According to ML-DFT (r2SCAN), CaYGa2Si2 in P4/nmm has a magnetic moment per atom of 0.00 Bohr magnetons per atom.

At the ML-DFT (r2SCAN) level, hexagonal Sb7B3 in P63mc, #186 shows a Pugh's ductility index (B/G) of 1.3.

According to ML-DFT (r2SCAN), orthorhombic LiZn(SeO4)F in Pnma, #62 has a refractive index n of 1.7.

At the ML-DFT (r2SCAN) level, orthorhombic Sr6Ag2Al intermetallic in Immm, #71 shows an imaginary part of the dielectric constant due to interband transitions at 1.25 eV of 22.

According to ML-DFT (r2SCAN), tetragonal NbFe2Sb2Rh3 in I4/mmm, #139 has an imaginary part of the dielectric constant due to interband transitions at 1 eV of 33.

According to ML-DFT (r2SCAN), HfTi2Te in Cmcm has a wavelength of the dip in R(λ) of 464 nm.

At the ML-DFT (r2SCAN) level, triclinic Sr4CuSnPd2Rh8 in P1, #1 shows a minimum plasma frequency of 1.9 eV.

At the ML-DFT (r2SCAN) level, NdMg2VN4 in P21/m (at 300 K) shows a median phonon scattering time for heat-carrying modes of 15 ps.

At the ML-DFT (r2SCAN) level, monoclinic Au2Al2TeSe3 in C2, #5 shows a highest longitudinal-optic (LO) polar mode frequency of 392 cm-1.

According to ML-DFT (r2SCAN), tetragonal AgAu5Ga intermetallic in P4/mmm, #123 has a spectral reflectance R(λ) at 450 nm of 58 %.

According to ML-r2SCAN+rVV10 shifted to the HSE06 gap, rhombohedral AcOI in R-3m, #166 has an α_direct at λ = 589 nm of 0 per μm.

According to ML-DFT (r2SCAN), orthorhombic ScTeRuCu in Pmmm, #47 has a spectral reflectance R(λ) at 450 nm of 49 %.